Task: estimate the ML-r²SCAN+rVV10 with HSE06 band edges result for the FeNi(100) [P4/mmm]/BaTiO3(11-20) [R3m] contact (remark: this method failed a lab check).
Answer: electron barrier 0.26 eV